Values estimated by a neural network for known or invented materials (not calculations)

Q: What does ML-r²SCAN give for the (112) surface of IrZn2 (I4/mmm)?
A: The hydrogen adsorption energy calculated with the r²SCAN functional is -0.73 eV.

Q: What does ML-RPBE give for HfTaB3 (131) (Cmcm)?
A: The RPBE-calculated oxygen adsorption energy ΔE_O* is -2.01 eV.